# Learned estimates of DFT results for real and hypothetical materials (not first-principles results)

We ran ML-r2SCAN on orthorhombic RhSbS (Pca2_1) and found that its vibrational free energy at 1000 K is -324 meV/atom.
When rhombohedral In2MnGeO6 (R3) is calculated with ML-r2SCAN, the vibrational free energy at 1000 K is -216 meV/atom.
We ran ML-r2SCAN on orthorhombic MnCrHf (Amm2) and found that its vibrational free energy at 1000 K is -377 meV/atom.
We ran ML-r2SCAN on Er2MoO6 (P42/mnm) and found that its vibrational free energy at 1000 K is -238 meV/atom.
When monoclinic URb2Br5F (Cm) is calculated with ML-r2SCAN+U, the vibrational free energy at 1000 K is -581 meV/atom.
When orthorhombic MoLaN3 (Cmcm) is calculated with ML-r2SCAN, the vibrational free energy at 1000 K is -224 meV/atom.
We ran ML-r2SCAN on tetragonal Sn2GeAs4 (P-42_1m) and found that its vibrational free energy at 1000 K is -436 meV/atom.
When monoclinic ordered Ti0.5Hf0.5O2 (P2/c) is calculated with ML-r2SCAN+U, the vibrational free energy at 1000 K is -192 meV/atom.
We ran ML-r2SCAN+rVV10 on hexagonal Ta3SeI7 (P6_3mc) and found that its vibrational free energy at 1000 K is -485 meV/atom.
We ran ML-r2SCAN on Ho3In2Cu3As3Se5 (Cc) and found that its vibrational free energy at 1000 K is -462 meV/atom.
We ran ML-r2SCAN+rVV10 on monoclinic Sr3KCs4As4 (C2/m) and found that its vibrational free energy at 1000 K is -569 meV/atom.
When cubic BiIrZr (F-43m) is calculated with ML-r2SCAN, the vibrational free energy at 1000 K is -437 meV/atom.